Surrogate-model predictions

Formula; Space group; Case; Functional; Result
monoclinic hafnium oxide; -; N replacing O neighboring a vacancy on the Hf sublattice; ML-estimated HSE06; binding energy of the complex for (N(O)-V(Hf)) (q = +4) from N(O) (q = +4) + V(Hf) (q = 0) (isolated defects minus complex) 4.93 eV
4H-silicon carbide; P6_3mc, no. 186; interstitial Cu neighboring interstitial Li; ML-predicted HSE06; binding energy of the complex for neutral pair from neutral constituents (isolated defects minus complex) 1.8 eV